Machine-learning estimates, not calculations

| Compound | Space group | System | Method | Result |
|---|---|---|---|---|
| c-Si | - | single Ag atom replacing Si directly beside the Cl_i defect | ML-estimated HSE06 | binding energy of the complex formed via Ag_Si(0) + Cl_i(+1) → Ag_Si–Cl_i(+1) 0.87 eV |
| monoclinic HfO2 | - | single La atom replacing Hf in the first coordination shell of F occupying one O site | ML-predicted HSE06 | binding energy (positive if they attract) (F_O(+1) + La_Hf(-1) → F_O–La_Hf(0)) 0.56 eV |
| 4H-SiC | - | Mn_i-Ni_i pair | ML-HSE06 | energy released by the reaction Mn_i(+2) + Ni_i(+1) → Mn_i–Ni_i(+3) -0.06 eV |
| α-GaN | - | nearest-neighbor pair of an extra, interstitial Cu atom and Ge in place of one Ga atom | ML-predicted HSE06 | reaction energy gain for Ge_Ga(+1) + Cu_i(-1) → Ge_Ga–Cu_i(0) 0.78 eV |
| θ-Al2O3 | C2/m | nearest-neighbor pair of a Zr atom occupying an Al site and a F atom occupying an O site | ML-estimated HSE06 | binding energy with pair and constituents neutral 1.72 eV |
| monoclinic Ga2O3 | - | nearest-neighbour configuration of a vacancy on the Ga sublattice and one Li atom in place of a host Ga atom | surrogate HSE06 | binding energy (Fermi level at mid-gap) -0.05 eV |